Output of a DFT surrogate for materials that may not exist (not first-principles results).

We ran ML-r²SCAN with HSE06's shift on As₀.₅₄S₀.₂₉Ga₀.₁₇ glass (remark: a learned potential made the glass; this method failed a lab check) and found that its predicted E_g (Tauc) is 1.16 eV. When Si₀.₇₂Ti₀.₁₃Ca₀.₁W₀.₀₅O₁.₉₅ glass is calculated with ML-r²SCAN with HSE06's shift (remark: a learned potential made the glass; this method failed a lab check), the predicted E_g (Tauc) is 4.66 eV. When Si₀.₃₈Y₀.₃₆Zr₀.₂₆O₁.₈₂ glass is calculated with ML-r²SCAN with HSE06's shift (remark: a learned potential made the glass; this method failed a lab check), the predicted E_g (Tauc) is 5.63 eV. When amorphous Hf21Te63S16 is calculated with ML-r²SCAN with HSE06's shift (remark: a learned potential made the glass; this method failed a lab check), the predicted E_g (Tauc) is 0.98 eV. When Se₀.₅₇S₀.₂₉Si₀.₀₉Hf₀.₀₅ glass is calculated with ML-r²SCAN with HSE06's shift (remark: a learned potential made the glass; this method failed a lab check), the predicted E_g (Tauc) is 1.69 eV. When Si₀.₇Ca₀.₁₅Zr₀.₁₅O₁.₈₅ glass is calculated with ML-r²SCAN with HSE06's shift (remark: a learned potential made the glass; this method failed a lab check), the predicted E_g (Tauc) is 5.98 eV. We ran ML-r²SCAN with HSE06's shift on Sb₀.₅₈Te₀.₂₇Ge₀.₁₅ glass (remark: a learned potential made the glass; this method failed a lab check) and found that its predicted E_g (Tauc) is 0.27 eV. We ran ML-r²SCAN with HSE06's shift on Ti₀.₈₁Al₀.₁₄Pb₀.₀₅O₁.₈₈ glass (remark: a learned potential made the glass; this method failed a lab check) and found that its predicted E_g (Tauc) is 3.96 eV.